Machine-learning estimates for possibly hypothetical materials (not calculations).

We ran ML-r2SCAN with hybrid band edges, after melting in r2SCAN on amorphous Al0.6Nb0.4O1.7 on a 4H-SiC substrate (remark: this method failed a lab check) and found that its conduction band offset (Al0.6Nb0.4O1.7 minus 4H-SiC) is 0.1 eV.
When melt-quenched amorphous Se-In (34 at.% In, balance Se) is calculated with ML-r2SCAN+rVV10 (remark: a learned potential made the glass), the mass density (ρ) is 5.4 g/cc.
When monoclinic NaCoTe2 [C2/c, #15] is calculated with ML-r2SCAN+rVV10 and HSE06, the ε_inf is 12.
When the (13-1) face of monoclinic AlZn12Ir2Ru [C2, #5] is calculated with ML-r2SCAN meta-GGA, the workfunction is 4.5 eV.